Ca15Tc(O2)16 (I4/mmm) / ML-r²SCAN+U shifted to the HSE06 gap / direct absorption at 589 nm: 0.0 per μm
ordered TeBrCl (P1) / ML-r²SCAN shifted to the HSE06 gap with spin–orbit coupling / direct absorption at 589 nm: 11.4 per μm
AlPW₂O₈ (P2/c) / ML-r²SCAN+U shifted to the HSE06 gap / direct absorption at 589 nm: 2.4 per μm
Na2MgGeS4 (Pmn21) / ML-r²SCAN shifted to the HSE06 gap / direct absorption at 589 nm: 0.0 per μm
YGeF5 (Immm) / ML-r²SCAN shifted to the HSE06 gap / direct absorption at 589 nm: 0.0 per μm
FeIrO₂F (P1) / ML-r²SCAN+U+rVV10 shifted to the HSE06 gap / direct absorption at 589 nm: 2.2 per μm
Zn₃O₂F₄ (P-1) / ML-r²SCAN+U shifted to the HSE06 gap / direct absorption at 589 nm: 0.0 per μm
CaYCuTe₂Se (Cmcm) / ML-r²SCAN+rVV10 shifted to the HSE06 gap / direct absorption at 589 nm: 2.7 per μm
NaYGeO4 (Pnma) / ML-r²SCAN shifted to the HSE06 gap / direct absorption at 589 nm: 0.0 per μm
BaSrCdBr₆ (P-31c) / ML-r²SCAN+rVV10 shifted to the HSE06 gap / direct absorption at 589 nm: 0.0 per μm
CaAg₂ZnF₈ (P-1) / ML-r²SCAN shifted to the HSE06 gap / direct absorption at 589 nm: 0.0 per μm
BaWF₆ (C2/m) / ML-r²SCAN+U shifted to the HSE06 gap / direct absorption at 589 nm: 0.0 per μm